Within ML-r²SCAN, C8H6O3W in P21/c is found to have a hole mass of 9.2 m_e.
MnNa₂S₃ in C2/m, No. 12 was studied in ML-r²SCAN, where its hole mass equals 1.67 m_e.
Within ML-r2SCAN+rVV10, Ge₂H₃CPO₃Cl₂ in P1̄, No. 2 is found to have a hole mass of 2.59 m_e.
Within ML-r2SCAN+rVV10, SnBi₂O₄ in P1̄, No. 2 is found to have a hole mass of 0.91 m_e.
Within ML-r2SCAN+rVV10, Sc₃Ag₂CsSe₆ in C2/m, No. 12 is found to have a hole mass of 0.50 m_e.
Ba2ScInPo5 in Cmc21 was studied in ML-r2SCAN+rVV10, where its hole mass equals 0.57 m_e.
Within ML-r2SCAN+rVV10, ordered ZnTe₀.₅Se₀.₅ in P4̄m2, No. 115 is found to have a hole mass of 0.50 m_e.
Within ML-r²SCAN, PdBa₆S₅ in C2/m, No. 12 is found to have a hole mass of 2.48 m_e.
Fe₁₄H₁₄F₆N₂O₆S₂ in P1̄, No. 2 was studied in ML-r2SCAN+rVV10, where its hole mass equals 13.9 m_e.
Within ML-r²SCAN, WAcN₃ in Pmc2₁, No. 26 is found to have a hole mass of 1.11 m_e.
ZrTlCsF₆ in P312, No. 149 was studied in ML-r²SCAN, where its hole mass equals 6.9 m_e.
SnZn₉S₁₀ in C2, No. 5 was studied in ML-r²SCAN, where its hole mass equals 1.07 m_e.